{"formula": "hexagonal SrPdBe", "sg": "P6_3/mmc", "xc": "ML-r2SCAN+rVV10", "bulk elastic modulus [GPa]": 54}